Estimates, from a fitted model

For each compound: ML-estimated bandgap [electronvolts]; ML-estimated bulk modulus K [gigapascals]; ML-estimated total thermal conductivity [W/mK]; ML-estimated Young's modulus [GPa]
AgIO2F2 3.49, 27.4, 0.429, 25.8
Sr3Ta2ZnO9 4.47, 150, 2.32, 165
ZnP4 1.12, 71, 4.83, 110
KBi5PbO9 2.58, 37.1, 0.98, 53
TlAlSnS4 2.36, 21.4, 0.81, 30.7
K1.5Cs0.5SrP2O7 (C2/c) 6.90, 41.8, 1.16, 53
CrLi(PSe3)2 1.08, 28.7, 2.11, 35.4
KSc(WO4)2 4.29, 51, 2.86, 64
LiMgV0.4As0.6O4 3.58, 89, 2.81, 138
ZnCo3(OCl2)2 3.33, 37.5, 2.39, 45.0
GdY0.1Bi1.9ClO4 2.38, 75, 1.86, 93
Cu1.9Ag0.1WSe4 1.67, 24.6, 3.24, 39.4
CsHf1.82W0.18O6 4.06, 113, 2.38, 136
SnTe0.99O0.01 0.21, 38.2, 3.44, 59
Gd2Hg3As4S16 2.17, 31.2, 0.73, 37.1
Gd1.2La0.8CrSbO7 2.79, 165, 2.85, 189
Al0.9Ga0.1As0.3Sb0.7 1.51, 62, 9.9, 82
Li2Cd5SnTeSe7 1.67, 39.8, 1.34, 37.6
CaLa2Zr3Se10 1.04, 65, 0.77, 79
GdAs5 0.50, 56, 2.04, 77
CsBiO2 2.90, 24.2, 1.10, 30.7
AgAsCu2S4 1.48, 71, 1.01, 64
Ce0.85La0.15Os4P12 0.25, 178, 9.5, 266
F3As 6.23, 9.1, 1.29, 16.8
GaSe0.31Te0.69 1.60, 34.6, 5.9, 42.4
RbInTe2 1.88, 17.4, 0.94, 27.3
Zn0.9Ca0.1S 3.48, 72, 3.54, 75
Sb2Se0.03O2.97 3.17, 29.1, 1.97, 51
LiAl2Cu2NO4 3.08, 107, 3.20, 149
GdBiAs2O8 3.91, 114, 2.13, 118
ScSeCl7 3.28, 10.7, 1.07, 16.5
K4Nd3GdZnS9 3.16, 42.4, 1.09, 57